Estimates from a network trained on simulations for real and hypothetical materials.

Lu₃Te₂Br₃O₉ in P4̄m2 by ML-r²SCAN+rVV10 -> predicted direct gap Eg,dir with spin-orbit coupling included 2.55 eV
BiC₃N₃H₆O₆ in Imm2 by ML-r²SCAN shifted to the HSE06 gap + SOC -> Abbe number 25.3
CaMgBiO4F in P-62m by ML-r²SCAN+U shifted to the HSE06 gap -> birefringence at 589 nm 0.061
I4/mcm Fe₂B (001)/Fm3̄m La (110) interface, lattice match 4 by ML-r²SCAN+rVV10 -> shortest distance across the interface 2.53 Å
MgCd₂In₂As₂O₂S in Imm2 by ML-r2SCAN -> crystal density 5.48 g/cm3
Sn₂MoO₆ in P4₂/mnm by ML-r²SCAN+U shifted to the HSE06 gap -> direct optical absorption onset E_onset at 10 μm⁻¹ 2.99 eV
KCaAl₂F₉ in C222₁ by ML-r²SCAN shifted to the HSE06 gap -> refractive index extrapolated to infinite wavelength 1.386
AgFeRh₄S₈ in F4̄3m by ML-r2SCAN -> bulk/shear modulus ratio 2.91